Estimated by a model fitted to DFT

compound	functional	remark	interfacial work of separation [J m-2]
cubic PbS(100) with an orthorhombic Pd3B(110) overlayer	ML-r2SCAN+rVV10	this method failed a lab check: work of separation	1.36
tetragonal Nb4N5(100) with a tetragonal NbTe4(100) overlayer	ML-r2SCAN+rVV10	-	1.11
orthorhombic V2C(110) with an α-Ta(110) overlayer	ML-r2SCAN+rVV10	-	4.54
bcc Na(110) with an orthorhombic HfSi(210) overlayer	ML-r2SCAN+rVV10	-	0.97
Ti(0001) on YF3(010) (β-YF3 structure)	ML-r2SCAN+rVV10	this method failed a lab check: a work of adhesion's change between two substrates	0.93
orthorhombic Ru5Si3(110) with a fcc Rh(110) overlayer	ML-r2SCAN+rVV10	-	4.93
cubic FeS2(100) with a tetragonal Sr2ZnN2(001) overlayer	ML-r2SCAN+rVV10	-	0.84
cubic LaN(100) with a tetragonal SnO(001) overlayer	ML-r2SCAN+rVV10	-	0.73
Fm-3m Cu(111) on Pm-3m Fe4N(111)	ML-r2SCAN+rVV10	-	3.54
orthorhombic Si2N2O(010) with an α-Ta(110) overlayer	ML-r2SCAN+rVV10	this method failed a lab check: work of separation	2.99
cubic LaP(100) with a cubic Ir3Ge7(100) overlayer	ML-r2SCAN+rVV10	this method failed a lab check: work of separation	1.55
I41md TaP(103) on R-3m RbNdS2(10-11)	ML-r2SCAN+rVV10	this method failed a lab check: work of separation	0.42
orthorhombic PtGe(011) with a tetragonal YB4(100) overlayer	ML-r2SCAN+rVV10	-	2.34
Cmcm CrB(111) on P213 PtAl(100)	ML-r2SCAN+rVV10	-	2.95
hexagonal La(0001) with an orthorhombic CrB(111) overlayer	ML-r2SCAN+rVV10	-	3.16
Pm-3m Ni3Si(110) on P63mc MoN(10-10)	ML-r2SCAN+rVV10	-	3.74
hexagonal CaIn2P2(0001) with a rhombohedral RbDyS2(11-20) overlayer	ML-r2SCAN+rVV10	-	1.09
trigonal IrGe4(10-11) with a cubic TiC(100) overlayer	ML-r2SCAN+rVV10	-	2.18
hexagonal ZnS(0001)A with a hexagonal V2AlC(0001) overlayer	ML-r2SCAN+rVV10	this method failed a lab check: work of separation	2.09
V(110) on TiC(110) (rock salt structure)	ML-r2SCAN+rVV10	this method has passed no lab check, and failed one on pairs that react	5.69
rock-salt GdSb(100) with a C15 MgCu2(111) overlayer	ML-r2SCAN+rVV10	-	1.87
MgB-terminated MgB2(10−14) covered by Sc(0001)	ML-r2SCAN+rVV10	this method has passed no lab check, and failed one on pairs that react	3.19
P-421c Pd4Se(110) on R-3 BiI3(01-12)	ML-r2SCAN+rVV10	this method failed a lab check: work of separation	1.49
α-cristobalite-type SiO2(001) covered by Ta(110)	ML-r2SCAN+rVV10	this method failed a lab check: a work of adhesion's change between two substrates	2.98